amorphous Ta66Si28Ga6 oxide was studied in ML-r2SCAN+rVV10 (remark: a learned potential made the glass), where its formation energy relative to the pure elements equals -2.95 eV per atom.